1. MoS2 [P63/mmc], F atom occupying a S lattice site, Δμ at the growth limit of lowest defect ΔHf: ML-r2SCAN+rVV10 with HSE06 band edges (remark: further charges may be stable) formation energy with Fermi level in mid gap 1.38 eV
2. amorphous Al78Si13P9 oxide: ML-r2SCAN+rVV10 (remark: a learned potential made the glass) Young's modulus 129 GPa
3. Sc3Ru3Ge2P [P-62m]: ML-DFT-r2SCAN bulk modulus 170 GPa
4. Zr3Co on SiGe(110): ML-DFT-r2SCAN interface energy -0.68 J/m²
5. La2Sb/diamond (100) stack: ML-r2SCAN with HSE06 band edges (remark: this method failed a lab check) electron barrier 4.23 eV
6. hexagonal Na3P (0001)/orthorhombic KO (111) stack: ML-r2SCAN+rVV10 (remark: this method failed a lab check) work of separation 0.60 J/m²
7. YScGa3N5 [P1]: ML-DFT-r2SCAN predicted band gap 2.18 eV
8. amorphous La65Si35 oxynitride with 10% N: ML-DFT-HSE06 (remark: a learned potential made the glass) predicted gap with tail states 4.62 eV
9. (100) Pb3TaF11 surface [Cmcm]: ML-DFT-r2SCAN surface energy 0.28 J/m2
10. CuInZrSe3 [Cmcm], Cu on the Zr site, Δμ at the growth limit of lowest defect ΔHf: ML-r2SCAN with HSE06 band edges (remark: further charges may be stable) formation energy with Fermi level in mid gap 1.13 eV
11. Zn3Co2Pd3 [P-6m2]: ML-DFT-r2SCAN bulk modulus 157 GPa
12. SiYTaOx glass (Si:Y:Ta = 63:30:7): ML-DFT-r2SCAN (remark: a learned potential made the glass) formation energy -3.17 eV/atom